Estimates for ideal, clean interfaces

Crystal & Method & Remark & Work of interfacial separation [J/m2] \\
\hline
boron nitride (0001) (P6₃/mmc) on aluminum phosphate (0001) (P3₁21) & ML-predicted r2SCAN+rVV10 & - & 0.38 \\
Nb₂Se(100) (C2/m) on niobium pentoxide (001) (C2/c) & ML-predicted r2SCAN+rVV10 & this method failed a lab check: work of separation & 1.32 \\
indium niobate (111̄) (P2/c) on Ag₂BaGeS₄(001) (I4̄2m) & ML-predicted r2SCAN+rVV10 & - & 0.75 \\
lanthanum zirconate (110) (Fd3̄m) on copper aluminum diselenide (110) (I4̄2d) & ML-predicted r2SCAN+rVV10 & - & 0.89 \\
Pm-3m SrHg(110) on P6/mmm YSi2(10-11) & ML-predicted r2SCAN+rVV10 & - & 1.41 \\
PaAs₂(001) (P4/nmm) on zirconium ditelluride (0001) (P3̄m1) & ML-predicted r2SCAN+rVV10 & - & 0.44 \\
Pm-3n V3Ge(110) on I41/a BaAu2O4(112) & ML-predicted r2SCAN+rVV10 & this method failed a lab check: work of separation & 6.15 \\
R-3m RbTmO2(0001) on 6H SiC(0001)B & ML-predicted r2SCAN+rVV10 & - & 0.8 \\
platinum(100) (Fm3̄m) on actinium oxybromide (001) (P4/nmm) & ML-predicted r2SCAN+rVV10 & this method failed a lab check: work of separation & 0.71 \\
Fm-3m NiSi2(110) on Pm-3n Nb3Au(110) & ML-predicted r2SCAN+rVV10 & - & 4.47 \\
titanium monoselenide (101̄0) (P6₃/mmc) on niobium disilicide (0001) (P6₂22) & ML-predicted r2SCAN+rVV10 & - & 1.95 \\
Pnma Ni2Si(101) on Fm-3m Al(110) & ML-predicted r2SCAN+rVV10 & - & 3.11 \\